Learned estimates of DFT results for possibly hypothetical materials.

## In0.6875Al0.3125P/Zn0.875Cd0.125S0.5Te0.5 on InP(001)
ML-HSE06+SOC results
remark: this method failed a lab check
conduction band offset E_c(Zn0.875Cd0.125S0.5Te0.5) − E_c(In0.6875Al0.3125P): 0.1 eV

## CdSe/InAs0.25P0.75 heterostructure, coherently strained to (110)-oriented InP
ML-HSE06+SOC results
remark: this method failed a lab check
conduction band offset E_c(InAs0.25P0.75) − E_c(CdSe): 0.2 eV

## In0.25Ga0.75Sb/Al0.1875Ga0.8125Sb on InAs(001)
ML-HSE06+SOC results
remark: this method failed a lab check
conduction band offset E_c(Al0.1875Ga0.8125Sb) − E_c(In0.25Ga0.75Sb): 0.2 eV

## Al0.25Ga0.75As0.875P0.125/GaAs0.75Sb0.25 on InP(110)
ML-HSE06+SOC results
remark: this method failed a lab check
conduction band offset E_c(GaAs0.75Sb0.25) − E_c(Al0.25Ga0.75As0.875P0.125): -0.1 eV

## Si0.5Ge0.5/GaAs0.5Sb0.5 heterostructure, coherently strained to (001)-oriented GaSb
ML-HSE06+SOC results
remark: this method failed a lab check
conduction band offset E_c(GaAs0.5Sb0.5) − E_c(Si0.5Ge0.5): 0.4 eV

## GaAs0.3125Sb0.6875/In0.125Ga0.875As heterostructure, coherently strained to (001)-oriented In0.375Al0.625As
ML-HSE06+SOC results
remark: this method failed a lab check
conduction band offset E_c(In0.125Ga0.875As) − E_c(GaAs0.3125Sb0.6875): -0.5 eV

## AlP0.5625Sb0.4375/AlAs0.375Sb0.625 on InP(110)
ML-HSE06+SOC results
remark: this method failed a lab check
conduction band offset E_c(AlAs0.375Sb0.625) − E_c(AlP0.5625Sb0.4375): 0.1 eV

## InP0.375Sb0.625/In0.875Ga0.125Sb heterostructure, coherently strained to (001)-oriented In0.5625Al0.4375Sb
ML-HSE06+SOC results
remark: this method failed a lab check
conduction band offset E_c(In0.875Ga0.125Sb) − E_c(InP0.375Sb0.625): 0.2 eV

## In0.5Ga0.5As0.5625P0.4375/Al0.8125Ga0.1875As heterostructure, coherently strained to (001)-oriented GaAs
ML-HSE06+SOC results
remark: this method failed a lab check
conduction band offset E_c(Al0.8125Ga0.1875As) − E_c(In0.5Ga0.5As0.5625P0.4375): 0.3 eV

## In0.1875Al0.1875Ga0.625As/Al0.6875Ga0.3125As0.6875Sb0.3125 heterostructure, coherently strained to (001)-oriented InP
ML-HSE06+SOC results
remark: this method failed a lab check
conduction band offset E_c(Al0.6875Ga0.3125As0.6875Sb0.3125) − E_c(In0.1875Al0.1875Ga0.625As): 0.6 eV

## Al0.1875Ga0.8125P/In0.5Al0.5As0.3125Sb0.6875 heterostructure, coherently strained to (001)-oriented In0.3125Ga0.6875As
ML-HSE06+SOC results
remark: this method failed a lab check
conduction band offset E_c(In0.5Al0.5As0.3125Sb0.6875) − E_c(Al0.1875Ga0.8125P): 0.3 eV

## In0.75Ga0.25As/In0.5625Al0.4375P heterostructure, coherently strained to (001)-oriented GaAs
ML-HSE06+SOC results
remark: this method failed a lab check
conduction band offset E_c(In0.5625Al0.4375P) − E_c(In0.75Ga0.25As): 0.8 eV

## Al0.625Ga0.375As0.375P0.625/AlAs0.5P0.5 heterostructure, coherently strained to (110)-oriented In0.125Al0.875As
ML-HSE06+SOC results
remark: this method failed a lab check
conduction band offset E_c(AlAs0.5P0.5) − E_c(Al0.625Ga0.375As0.375P0.625): -0.1 eV

## In0.0625Al0.4375Ga0.5N/GaN heterostructure, coherently strained to (0001)-oriented GaN
ML-HSE06+SOC results
remark: this method failed a lab check
conduction band offset E_c(GaN) − E_c(In0.0625Al0.4375Ga0.5N): -0.3 eV

## Zn0.25Cd0.75Se/GaAs0.6875P0.3125 on GaAs(001)
ML-HSE06+SOC results
remark: this method failed a lab check
conduction band offset E_c(GaAs0.6875P0.3125) − E_c(Zn0.25Cd0.75Se): 0.6 eV

## Zn0.25Cd0.75Se/Al0.3125Ga0.6875As0.1875P0.8125 heterostructure, coherently strained to (001)-oriented GaAs
ML-HSE06+SOC results
remark: this method failed a lab check
conduction band offset E_c(Al0.3125Ga0.6875As0.1875P0.8125) − E_c(Zn0.25Cd0.75Se): 0.6 eV

## In0.5Ga0.5As0.0625Sb0.9375/In0.3125Al0.6875As0.25Sb0.75 heterostructure, coherently strained to (110)-oriented GaSb
ML-HSE06+SOC results
remark: this method failed a lab check
conduction band offset E_c(In0.3125Al0.6875As0.25Sb0.75) − E_c(In0.5Ga0.5As0.0625Sb0.9375): 0.5 eV

## GaAs/ZnS0.75Te0.25 heterostructure, coherently strained to (001)-oriented GaAs
ML-HSE06+SOC results
remark: this method failed a lab check
conduction band offset E_c(ZnS0.75Te0.25) − E_c(GaAs): 0.2 eV

## In0.75Ga0.25P/In0.375Al0.3125Ga0.3125P heterostructure, coherently strained to (001)-oriented GaAs
ML-HSE06+SOC results
remark: this method failed a lab check
conduction band offset E_c(In0.375Al0.3125Ga0.3125P) − E_c(In0.75Ga0.25P): 0.3 eV

## In0.6875Al0.3125P/In0.75Al0.25As0.125P0.875 on Ge(110)
ML-HSE06+SOC results
remark: this method failed a lab check
conduction band offset E_c(In0.75Al0.25As0.125P0.875) − E_c(In0.6875Al0.3125P): -0.1 eV

## AlP0.6875Sb0.3125/GaAs on AlAs0.0625P0.9375(001)
ML-HSE06+SOC results
remark: this method failed a lab check
conduction band offset E_c(GaAs) − E_c(AlP0.6875Sb0.3125): 0.5 eV

## Hg0.3125Zn0.6875Se/Hg0.25Mg0.75S on InP(001)
ML-HSE06+SOC results
remark: this method failed a lab check
conduction band offset E_c(Hg0.25Mg0.75S) − E_c(Hg0.3125Zn0.6875Se): 0.5 eV

## InAs0.3125P0.6875/Al0.25Ga0.75Sb heterostructure, coherently strained to (001)-oriented InP
ML-HSE06+SOC results
remark: this method failed a lab check
conduction band offset E_c(Al0.25Ga0.75Sb) − E_c(InAs0.3125P0.6875): 0.8 eV

## Al0.9375Ga0.0625P0.0625Sb0.9375/In0.8125Al0.1875As heterostructure, coherently strained to (001)-oriented In0.75Al0.25As
ML-HSE06+SOC results
remark: this method failed a lab check
conduction band offset E_c(In0.8125Al0.1875As) − E_c(Al0.9375Ga0.0625P0.0625Sb0.9375): -1.0 eV